Neural-network predictions for possibly hypothetical materials (not first-principles results)

ML-HSE06 hybrid DFT run on HfP2O7 (space group P21, monoclinic) finished: predicted E_gap = 7.35 eV
ML-r2SCAN+rVV10 run on BaIr2B2 (space group I4/mmm, tetragonal) finished: B0 = 113 GPa